# Predictions of a model fitted to DFT for real and hypothetical materials (not calculations)

ML-r2SCAN gives ZnMnSn2 (space group Cmcm, No. 63) a lowest free-carrier plasma energy of 3.58 eV. ML-r2SCAN gives La2CaPt7Cu2 (space group P4/m, No. 83) a Debye temperature of 258 K. ML-r2SCAN gives Ca5In4CoPd6 (space group P4mm, No. 99) a reflectivity for light of wavelength 450 nm of 48.1 %. ML-r2SCAN gives CrNb12O12 (space group Im-3m, No. 229) a density of states at the Fermi level of 0.376 per eV per atom. ML-r2SCAN shifted to the HSE06 gap gives Pt4Sc3InO14 (space group R-3m, No. 166) an Abbe number V_d of 20.6. ML-r2SCAN gives Ta2MnSi3 (space group P63/mmc, No. 194) an ε_2^inter(0.5 eV) of 59. ML-r2SCAN predicts that Rb2AcReO6 (space group P21/c, No. 14) has an effective hole mass for density of states calculations of 10.9 m_e. ML-r2SCAN+rVV10 gives RbK2YCl6 (space group R3, No. 146) an electron effective mass along the c axis of 6.0 m_e. ML-r2SCAN gives Ti3Co2O11 (space group P-1, No. 2) a μ_0M of 0.007 T. ML-r2SCAN+rVV10 shifted to the HSE06 gap gives Cs2Na2Cd2BiBr6Cl5 (space group P-1, No. 2) a Δn (long-wavelength limit) of 0.034. ML-r2SCAN gives K2La3Nb3O13 (space group I-42d) a phonon band centre of 318 cm-1. ML-r2SCAN+rVV10 shifted to the HSE06 gap predicts that BaSb2Se4 (space group Cmcm) has a birefringence at 589 nm of 0.69. ML-r2SCAN+rVV10 with HSE06 band edges gives the cubic Co2MnSi (110)/tetragonal ZrO2 (001) interface (remark: this method failed a lab check) a p-SBH of 4.36 eV. ML-r2SCAN gives Sc3MgRh (space group C2/m, No. 12) a resistivity–mean free path product along the best axis of 17.6 ×10⁻¹⁶ Ω m². ML-r2SCAN predicts that Sc2Ir3Bi (space group P4/nmm, No. 129) has a volume per atom of 18.8 Å³/atom. ML-HSE06 gives ordered Ba0.5Sr0.5Cl2 (space group P2, No. 3) a predicted direct band gap with SOC of 6.63 eV.